Rough figures, taken from calculations and perturbed at random.

Within the approximate HSE06 hybrid DFT approximation, the binding energy of the complex (neutral defects, isolated defects minus complex) for C on As's site next to a vacancy of Ga in zinc-blende GaAs (F-43m) (remark: C_As–v_Ga(0) can rearrange into a lower defect; the host may rearrange around C_As–v_Ga(0); C_As–v_Ga can rearrange into a lower defect; v_Ga can rearrange into a lower defect) takes the value about -0.2 eV.
At the approximate r2SCAN+rVV10 level, the work of separation for C15 MgCu2(111) on top of fluorite-type NiSi2(111) is about 2.46 J m⁻².
Next is Fm-3m CaS(100) on I41/amd TaBO4(110), where approximate r2SCAN+rVV10 with HSE06 band edges puts the conduction band offset (CaS relative to TaBO4) at about 0.66 eV.
Method: approximate r2SCAN meta-GGA; property: energy of the highest-lying transition state in which the impurity atom moves; structure: Cu migration by the vacancy mechanism in TaC (Fm-3m, rock-salt, on Ta's site, paired with a vacancy of Ta); value: about 0.7 eV.
Approximate r2SCAN (VASP, on a learned potential's structure, cutoff ev: 450, mesh ang: 32) | a Σ17(410) grain boundary in Cu with O in hole 1 and O in hole 2 | energy of segregation per defect | about -0.96 eV
Approximate r2SCAN meta-GGA | Mn in place of Al, Ga or In at the interface of In0.5Al0.5P on In0.5Ga0.5P(001) (1.55×10¹⁴ per cm²) | ΔE for solute transfer (bulk In0.5Ga0.5P → bulk In0.5Al0.5P) | 0.08 eV
As for Fm-3m RbCl(100) on Ia-3 In2O3(100), the work of separation with approximate r2SCAN+rVV10 comes out at 1.58 J m⁻².
The approximate HSE06 with spin–orbit coupling valence band offset (In0.9375Ga0.0625As relative to AlSb) for the Ga0.0625In0.9375As/AlSb interface grown on InAs(110) is -0.2 eV.
The E_a for diffusion for Pd migration by the vacancy mechanism in Mo (Im-3m, bcc, on Mo's site, paired with a vacancy of Mo), according to approximate r2SCAN meta-GGA, is about 3.83 eV.
When B in place of Ge or Si at the interface of Si0.75Ge0.25 on Si(110) (1.19×10¹⁴ per cm²) (remark: the alloy is an ordered stand-in) is treated with approximate HSE06 hybrid DFT, the ΔE_seg (bulk Si → interface) is -0.13 eV.
For Pm-3m SrTiO3(110) on Cmce P(010), we find the approximate r2SCAN+rVV10 with HSE06 band edges conduction band offset (SrTiO3 relative to P) to be -0.3 eV.
For Sc substituting for Al, Ga or In at the In0.5Al0.5P/In0.5Ga0.5P(001) interface (at a coverage of 1.55 × 10¹⁴ atoms cm⁻²), we find the approximate HSE06 hybrid DFT segregation energy from bulk In0.5Ga0.5P to be 0.0 eV.
System: the interface of AlN on GaN(0001); functional: approximate r2SCAN meta-GGA; conduction band offset (AlN relative to GaN): about 1.47 eV.
The approximate r2SCAN meta-GGA data give the metastable (−1/0) acceptor level above the valence band for S on O's site next to Sc on Hf's site in monoclinic HfO2 (P21/c) (remark: a level of S_O–Sc_Hf may be missing) as about 1.36 eV.
Based on approximate HSE06 with spin–orbit coupling, the valence band offset (AlAs0.3125Sb0.6875 relative to InAs0.875P0.125) for the AlSb0.6875As0.3125/InP0.125As0.875 interface grown on GaSb(001) is estimated at 0.0 eV.
